Estimated by a model fitted to DFT

formula, symmetry, system, theory, result
alpha-Al2O3, R-3c, single Cu interstitial with substitutional C on the O site as its nearest neighbour, surrogate HSE06, stabilization energy of the pair in C_O(+4) + Cu_i(+2) → C_O–Cu_i(+6) -2.28 eV
diamond cubic Si, Fd-3m, Pt on Si's site next to interstitial Ni, estimated HSE06, binding energy (Fermi level at the valence band's top) 0.34 eV
monoclinic HfO2, P21/c, first-neighbour pair formed by Si occupying one Hf site and Si occupying one O site, ML-estimated HSE06, binding energy (attraction positive) for Si_Hf(0) + Si_O(+6) → Si_Hf–Si_O(+6) 2.62 eV
3C-SiC, -, vacancy of Si next to interstitial Mn, estimated HSE06, equilibrium binding energy at the valence band's top 3.25 eV
"crystalline InGaZnO4, with Ga and Zn ordered in rows", -, complex of La occupying one In site and the Si_Zn substitutional defect at nearest-neighbour separation, surrogate HSE06, energy released by the reaction La_In(0) + Si_Zn(+2) → La_In–Si_Zn(+2) 0.13 eV
"hafnon, HfSiO4", -, 1NN complex of an empty O lattice site with the Zr_Hf substitutional defect, surrogate HSE06, "complex binding energy, Zr_Hf(-1) + v_O(-1) → Zr_Hf–v_O(-2) 0.62 eV"
A-type La2O3, -, complex of substitutional Fe on the La site and Sn substituting for La at nearest-neighbour separation, surrogate HSE06, stabilization energy of the pair in Fe_La(-3) + Sn_La(-3) → Fe_La–Sn_La(-6) -0.54 eV
alpha-quartz SiO2, -, single Li interstitial in the first coordination shell of F substituting for O, ML-predicted HSE06, association energy for F_O(+1) + Li_i(+1) → F_O–Li_i(+2) -1.11 eV
orthorhombic Si2N2O, -, N monovacancy in the first coordination shell of N on the O sublattice, ML-predicted HSE06, pair binding energy for a Fermi level at the valence band's top 0.27 eV
2H-MoS2, P63/mmc, nearest-neighbor pair of a lithium atom at an interstitial site and a Li_Mo substitution, ML-predicted HSE06, energy released by the reaction Li_Mo(-1) + Li_i(+1) → Li_Mo–Li_i(0) 0.95 eV
ceria (CeO2), Fm-3m, first-neighbour pair formed by a single Si atom replacing Ce and substitutional La on the Ce site, estimated HSE06, binding energy (positive if they attract) (La_Ce(-1) + Si_Ce(+1) → La_Ce–Si_Ce(0)) 0.55 eV
bixbyite Y2O3, -, Cu on Y's site next to interstitial Na, surrogate HSE06, charge-conserving binding energy for Cu_Y(+1) + Na_i(+1) → Cu_Y–Na_i(+2) 0.49 eV
rhombohedral LaAlO3, -, Nb_Al substitution next to a Ti atom occupying an Al site, surrogate HSE06, binding energy for all-neutral constituents 0.25 eV
β-Si3N4, -, P on the Si site beside Ge replacing a Si atom, ML-predicted HSE06, binding energy (positive if they attract) (Ge_Si(0) + P_Si(-1) → Ge_Si–P_Si(-1)) 0.29 eV
zinc-blende ZnSe, -, As_Zn-Li_Zn complex, estimated HSE06, binding energy (positive if they attract) (As_Zn(-1) + Li_Zn(-1) → As_Zn–Li_Zn(-2)) -0.26 eV
wurtzite GaN, -, Al-on-Ga substitution directly beside Hf occupying one Ga site, ML-HSE06, pair binding energy for a Fermi level at the valence band's top 0.02 eV